Within ML-r²SCAN+rVV10, amorphous Si59Al41 oxynitride with 43% N (remark: a learned potential made the glass) is found to have a density of 2.9 g/cm³.

amorphous Al75Ta20Si5 oxide was studied in ML-r²SCAN+rVV10 (remark: a learned potential made the glass), where its density equals 4.5 g/cm³.

amorphous Mg69B20Ta11 oxide was studied in ML-r²SCAN+rVV10 (remark: a learned potential made the glass), where its density equals 3.9 g/cm³.

amorphous Y63Se31Al6 oxide was studied in ML-r²SCAN+rVV10 (remark: a learned potential made the glass), where its density equals 5.0 g/cm³.